Read every value below as a machine-learned estimate of what the stated method would give, not as a calculation or measurement. Some random noise has been added.

Question: For the Bi-on-Si substitution at the interface between CaGe and Si(001) (remark: an idealized interface), what is the best-site segregation energy (interface minus semiconductor interior) in estimated r2SCAN? Answer: about -1.97 eV.
Q: What is the estimated r2SCAN dopant segregation energy for interstitial C at the plane of contact between Cr and Si(001) (remark: an idealized interface)? A: -2.3 eV.
The estimated r2SCAN functional places the segregation energy (best interface site versus semiconductor bulk, negative values favour pile-up) for the Mg/Si(110) interface with one Au atom in an interstitial position (remark: an idealized interface) at about -3.42 eV.
Q: What is the estimated r2SCAN interfacial segregation energy for an interface between YCu2 and SiGe(001) containing S at an interstitial site (remark: an idealized interface)? A: -5.1 eV.
As for Bi on the Si sublattice at the interface between Zr and Si(111) (remark: an idealized interface), the interfacial dopant segregation energy with estimated r2SCAN comes out at about -0.8 eV.
The value we adopt for the estimated r2SCAN segregation energy per dopant atom of an extra Mo atom between lattice sites placed at the Hf5Ge3 (Mn5Si3 type)-on-Si(001) interface (remark: an idealized interface) is -2.68 eV.
Estimated r2SCAN segregation energy (energy change on moving the dopant from inside the semiconductor to its most stable interface site) for the Zr interstitial at the junction of TaB2 (AlB2 type) and Si(111) (remark: an idealized interface): -1.8 eV.
Turning to the Sc5Si3/Si(111) heterointerface hosting an interstitial Ru atom (remark: an idealized interface), the estimated r2SCAN energy of segregation (dopant at the optimal interface site minus dopant in the semiconductor) amounts to about -3.1 eV.
